A machine-learned model estimated all of the following values to approximate the stated functional; they are not calculations or measurements. Some random noise has been added.

Density functional theory with estimated r2SCAN puts the interfacial segregation energy for a single Mg atom replacing Ge at the interface between Y5Ge3 and Ge(111) (remark: an idealized interface) at -1.54 eV.
The value we adopt for the estimated r2SCAN segregation energy (energy change on moving the dopant from inside the semiconductor to its most stable interface site) of an interstitial Cl atom at an interface site in the Au/Ge(110) stack (remark: an idealized interface) is -2.4 eV.
For interstitial Ag at the interface of HfRh on Si(001) (remark: an idealized interface), estimated r2SCAN gives the dopant segregation energy as -2.5 eV.
For the energy of segregation (dopant at the optimal interface site minus dopant in the semiconductor) for As occupying one Si site sitting between the HfH2 film and the Si(111) surface (remark: an idealized interface), the estimated r2SCAN value is about -1.09 eV.
The work of separation obtained with estimated r2SCAN+rVV10 for V(110) on fluorite-type NiSi2(110) with Si impurities at 6.1e14 cm⁻² where the two meet (remark: this method has passed no lab check, and failed one on pairs that react) is 2.35 J/m2.
Note that the estimated HSE06 total binding energy (neutral cluster relative to all its separate neutral parts, positive if bound) for the AsSb2V complex in Si is 4.81 eV.
Within the estimated r2SCAN approximation, the relaxed work of separation (cost per unit area of detaching the film, with the impurity on the more favourable face) for Ta-ended TaN(10-11) (tungsten carbide structure) covered first with H at an areal density of 7.1 nm^-2 and then with Ag(111) (remark: not checked against measurements) takes the value 1.11 J/m².
With exchange and correlation described by estimated HSE06, the binding energy for a complex of the Mo-on-Y substitution and the Si_Y substitutional defect at nearest-neighbour separation in Y2O3 (remark: all defects neutral) is -0.16 eV.
Next is PtGe2 on Si(110) with Ge occupying one Si site at the interface (remark: an idealized interface), where estimated r2SCAN puts the segregation energy per dopant atom at 0.29 eV.
Estimated HSE06 puts the defect-pair binding energy for a pair of adjacent defects in Si (Fd-3m) comprising substitutional Ge and a single Ti atom replacing Si (remark: all defects neutral) at 0.1 eV.
The work of separation (relaxed, with the impurity staying on whichever surface gives the lower energy) for B-ended aluminium diboride-type ZrB2(0001) covered first with a sheet density of 7.1e14 O atoms per cm² and then with Bi(0001) (remark: this method has passed no lab check, and failed one on pairs that react), according to estimated r2SCAN+rVV10, is 0.6 J/m².
